Within ML-r2SCAN+rVV10, amorphous PbO-ZrO$_{2}$ (28 mol% ZrO$_{2}$, balance PbO) (remark: a learned potential made the glass) is found to have a mass density of 7.36 g/cm^3.
amorphous HfO$_{2}$-BaO-Al$_{2}$O$_{3}$ (22.7 mol% BaO and 8.1 mol% Al$_{2}$O$_{3}$, balance HfO$_{2}$) was studied in ML-r2SCAN+rVV10 (remark: a learned potential made the glass), where its mass density equals 7.53 g/cm^3.
amorphous Al58Si42 oxynitride with 19% N was studied in ML-r2SCAN+rVV10 (remark: a learned potential made the glass), where its mass density equals 2.88 g/cm^3.
amorphous Ni$_{65}$Si$_{35}$ was studied in ML-r2SCAN (remark: a learned potential made the glass), where its mass density equals 7.21 g/cm^3.
amorphous Fe$_{58}$P$_{33}$W$_{9}$ was studied in ML-r2SCAN (remark: a learned potential made the glass), where its mass density equals 8.03 g/cm^3.
Within ML-r2SCAN+rVV10, amorphous Se$_{78}$Ta$_{22}$ (remark: a learned potential made the glass) is found to have a mass density of 5.81 g/cm^3.
amorphous Fe$_{40}$Mg$_{27}$W$_{19}$Ca$_{14}$ was studied in ML-r2SCAN (remark: a learned potential made the glass), where its mass density equals 6.06 g/cm^3.
Within ML-r2SCAN+rVV10, amorphous Sb$_{75}$Te$_{15}$P$_{10}$ (remark: a learned potential made the glass) is found to have a mass density of 5.93 g/cm^3.